Machine-learning estimates, not calculations

| compound | theory | remark | interfacial work of separation [J/m²] |
|---|---|---|---|
| Pnma P2O5(100) on Fm-3m PbS(110) | ML-r2SCAN+rVV10 | - | 0.2 |
| P63/mcm Zr5Ge3(0001) on R-3m TlErS2(0001) | ML-r2SCAN+rVV10 | this method failed a lab check: work of separation | 1.6 |
| interface between Mg (0001) and Mo-terminated Mo3Si (110) | ML-r2SCAN+rVV10 | this method has passed no lab check, and failed one on pairs that react | 2.6 |
| tetragonal BaMoO4 (001) with an orthorhombic SrNbO3 (101) overlayer | ML-r2SCAN+rVV10 | this method failed a lab check: work of separation | 1.8 |